Machine-learning estimates, not calculations

Fm-3m LaMg3(100)/R-3c LaCuO3(01-12) interface
functional: ML-predicted r2SCAN+rVV10
work of separation: 8.06 J/m2

Ag(001) on Co-terminated CoSi(111)
functional: ML-predicted r2SCAN+rVV10
remark: this method has passed no lab check, and failed one on pairs that react
work of separation: 2.16 J/m2

Fd-3m LuRh2(110)/Pm-3m TmMg(100) interface
functional: ML-predicted r2SCAN+rVV10
work of separation: 3.9 J/m2

I4/mmm WSi2(001)/Pm-3m Ca3PN(100) interface
functional: ML-predicted r2SCAN+rVV10
remark: this method failed a lab check: work of separation
work of separation: 2.3 J/m2